Estimates, from a fitted model

# ML-estimated Young's modulus [gigapascals]; ML-estimated Debye temperature [kelvin]
Cr2CS | 241 559
HfTaVCuSi5Ag | 228 421
Ho2ErNbO7 | 202 435
TbSbO4 | 174 422
AlRe | 349 457
Ti0.18V0.82C | 474 937
ReGa1.88Tl0.12 | 206 328
vanadium digermanide | 252 492